Approximate values from a learned model for materials that may not exist.

* La3W5Au2O20 (13-1) surface (space group #15): ML-r²SCAN+rVV10 γ_surf 0.78 J/m^2
* Ir(111) on MoSi2(110) (molybdenum disilicide structure): ML-r²SCAN+rVV10 (remark: this method failed a lab check) W_sep 5.07 J/m^2
* CaPdCu (space group #62), Vac_Ca^{0}, Ca-rich growth conditions: ML-r²SCAN E_form 2.56 eV
* In0.5625Ga0.4375As/In0.625Al0.375P heterojunction, coherently strained to (001)-oriented In0.3125Al0.6875As0.4375Sb0.5625: ML-HSE06 with spin–orbit coupling (remark: this method failed a lab check) conduction band step from In0.5625Ga0.4375As to In0.625Al0.375P 0.83 eV
* CaCoGa6 (space group #194): ML-r²SCAN bulk modulus K 76 GPa
* In0.625Al0.375As0.9375P0.0625/In0.375Ga0.625As heterojunction, coherently strained to (001)-oriented GaAs: ML-HSE06 with spin–orbit coupling (remark: this method failed a lab check) conduction band step from In0.625Al0.375As0.9375P0.0625 to In0.375Ga0.625As -0.30 eV
* YGe–4H-SiC(000-1) interface: ML-r²SCAN interfacial energy γ 1.81 J/m^2
* VAu2–3C-SiC(001) interface: ML-r²SCAN with HSE06 band edges (remark: this method failed a lab check) n-type SBH 0.42 eV
* Pt3N (space group Pm-3m), Pt migration by the vacancy mechanism, charge: 1, path: the easiest: ML-HSE06 on a learned potential's paths diffusion energy barrier 1.09 eV
* Si0.8Ti0.2OxNy glass (N/(N+O) = 0.26): ML-r²SCAN (remark: a learned potential made the glass) estimated E_g including tail states 2.05 eV
* Sc6RhAl5 (space group Cmmm): ML-r²SCAN plasma frequency ω_p 2.46 eV
* In0.3125Al0.6875As0.5625P0.4375/AlP heterojunction, coherently strained to (001)-oriented AlP: ML-HSE06 with spin–orbit coupling (remark: this method failed a lab check) conduction band step from In0.3125Al0.6875As0.5625P0.4375 to AlP -0.12 eV
* SrAu2O4 (121) surface (space group #88), from the bulk band edges: ML-r²SCAN ionization energy 6.15 eV
* Mg6GaGe2 (space group #189): ML-r²SCAN ΔE_f -0.19 eV/atom
* Mg2MnSc2V3O2(PO4)4(OH)F (space group #1), interstitial fluorine (F_i) diffusion, ion charge: -1, path: the easiest: ML-r²SCAN+U on a learned potential's paths diffusion energy barrier 0.73 eV
* ZnV2O6 (space group C2/m), (11-2) surface, from the bulk band edges: ML-HSE ionization energy 8.98 eV
* In–BP(110) interface: ML-r²SCAN interfacial energy γ 1.34 J/m^2
* Sr2TeSe (space group R-3m): ML-r²SCAN and r²SCAN+rVV10 ε_s 10.3
* Au2AsTe3 (100) surface (space group #9): ML-r²SCAN+rVV10 γ_surf 0.30 J/m^2
* Pd5Bi2Se2 (space group #12): ML-HSE estimated bandgap energy 0.00 eV
* Y4P3O (space group #129): ML-r²SCAN estimated bandgap energy 0.00 eV
* BaTa2S4 (space group #57): ML-r²SCAN ε_∞ (r2SCAN) 10.5
* Zn3Sn3(AsO4)4 (space group #14): ML-r²SCAN+U ΔE_f -1.58 eV/atom
* B2BrN3Cl12O18 (space group P21/c), (011) surface: ML-r²SCAN+D4 γ_surf 0.13 J/m^2